Sr3Ce2HfP6 (space group P-3m1) by ML-r²SCAN + spin-orbit coupling → r2SCAN band gap with spin-orbit coupling 0.57 eV
LiBaAgSiO4 (space group P21/c) by ML-r²SCAN + spin-orbit coupling → r2SCAN band gap with spin-orbit coupling 2.61 eV
NaCd3H7 (space group C2/m) by ML-r²SCAN + spin-orbit coupling → r2SCAN band gap with spin-orbit coupling 2.20 eV
Rb6Br4Se (space group Cmcm) by ML-r²SCAN + spin-orbit coupling → r2SCAN band gap with spin-orbit coupling 2.15 eV
In2SeS (space group R3m) by ML-r²SCAN + spin-orbit coupling → r2SCAN band gap with spin-orbit coupling 0.82 eV
Ba3HfO5 (space group R3m) by ML-r²SCAN + spin-orbit coupling → r2SCAN band gap with spin-orbit coupling 3.05 eV
Rb3K2TlF6 (space group C2/m) by ML-r²SCAN + spin-orbit coupling → r2SCAN band gap with spin-orbit coupling 4.44 eV
NaLaI4 (space group P2/m) by ML-r²SCAN + spin-orbit coupling → r2SCAN band gap with spin-orbit coupling 2.48 eV
Rb2KScH6 (space group Fm-3m) by ML-r²SCAN + spin-orbit coupling → r2SCAN band gap with spin-orbit coupling 3.49 eV
MgPtTeO6 (space group P42nm) by ML-r²SCAN + spin-orbit coupling → r2SCAN band gap with spin-orbit coupling 1.19 eV
Gd3GaS6 (space group Cmc21) by ML-r²SCAN + spin-orbit coupling → r2SCAN band gap with spin-orbit coupling 2.40 eV
GaSe2 (space group C2/m) by ML-r²SCAN + spin-orbit coupling → r2SCAN band gap with spin-orbit coupling 0.61 eV
CaBi2RuO6 (space group R3) by ML-r²SCAN + spin-orbit coupling → r2SCAN band gap with spin-orbit coupling 0.51 eV
Ge3Bi2Te6 (space group R-3m) by ML-r²SCAN + spin-orbit coupling → r2SCAN band gap with spin-orbit coupling 0.13 eV
(CPS3I)(AsF6) (space group P-1) by ML-r²SCAN + spin-orbit coupling → r2SCAN band gap with spin-orbit coupling 1.37 eV
Y2GePtO6 (space group R3) by ML-r²SCAN + spin-orbit coupling → r2SCAN band gap with spin-orbit coupling 2.16 eV
GaAsSe4 (space group P222) by ML-r²SCAN + spin-orbit coupling → r2SCAN band gap with spin-orbit coupling 1.21 eV
RbMgBr3 (space group P63/mmc) by ML-r²SCAN + spin-orbit coupling → r2SCAN band gap with spin-orbit coupling 4.69 eV
C10H9AgF3N3O3S (space group P-1) by ML-r²SCAN + spin-orbit coupling → r2SCAN band gap with spin-orbit coupling 3.00 eV
LiIrS2 (space group C2/c) by ML-r²SCAN + spin-orbit coupling → r2SCAN band gap with spin-orbit coupling 1.11 eV
Ge14H11Br2N3O2 (space group P-1) by ML-r²SCAN + spin-orbit coupling → r2SCAN band gap with spin-orbit coupling 1.75 eV
CaY4Sb2O12 (space group I4/m) by ML-r²SCAN + spin-orbit coupling → r2SCAN band gap with spin-orbit coupling 4.10 eV
U2Tl2Cd3S2Cl14 (space group I213) by ML-r²SCAN + spin-orbit coupling → r2SCAN band gap with spin-orbit coupling 1.33 eV
Sr2ZnAs2 (space group P-3m1) by ML-r²SCAN + spin-orbit coupling → r2SCAN band gap with spin-orbit coupling 0.63 eV
GdZnGeBr (space group R-3m) by ML-r²SCAN + spin-orbit coupling → r2SCAN band gap with spin-orbit coupling 0.35 eV
KTeAs (space group P63mc) by ML-r²SCAN + spin-orbit coupling → r2SCAN band gap with spin-orbit coupling 0.75 eV
C11H10ClSrO3 (space group P21) by ML-r²SCAN + spin-orbit coupling → r2SCAN band gap with spin-orbit coupling 3.75 eV
Tl2Hg(SiS3)2 (space group R-3m) by ML-r²SCAN + spin-orbit coupling → r2SCAN band gap with spin-orbit coupling 1.60 eV
BaCr2Se4 (space group Cccm) by ML-r²SCAN + spin-orbit coupling → r2SCAN band gap with spin-orbit coupling 0.67 eV
Ga4Al2O9 (space group P-3c1) by ML-r²SCAN + spin-orbit coupling → r2SCAN band gap with spin-orbit coupling 4.50 eV
Rb2Mo4O13 (space group P-1) by ML-r²SCAN + spin-orbit coupling → r2SCAN band gap with spin-orbit coupling 3.25 eV
Cs2Ba2CeS5 (space group C2/m) by ML-r²SCAN + spin-orbit coupling → r2SCAN band gap with spin-orbit coupling 1.22 eV